Estimates from a network trained on simulations for possibly hypothetical materials:

We ran ML-r²SCAN on Hf3Co2Ir in Cmmm and found that its lowest plasmon is 16 eV. When La₃Cr₄Co₄B₄N₉ in C2, No. 5 is calculated with ML-r²SCAN, the lowest plasmon is 14 eV. When Ca₂Pt₆GeB in R3̄m, No. 166 is calculated with ML-r²SCAN, the lowest plasmon is 13 eV. We ran ML-r²SCAN on Sr₂AgGa₄Al₃ in P4̄m2, No. 115 and found that its lowest plasmon is 13 eV. When Sr5LaSi14AgPd25 in I-42m is calculated with ML-r²SCAN, the lowest plasmon is 14 eV. When CaRhCuHg in R3m is calculated with ML-r²SCAN, the lowest plasmon is 9 eV. We ran ML-r²SCAN on FeBeZn in P6̄m2, No. 187 and found that its lowest plasmon is 17 eV. We ran ML-r²SCAN on Co₃Pd₂Te₂ in R3̄m, No. 166 and found that its lowest plasmon is 17 eV.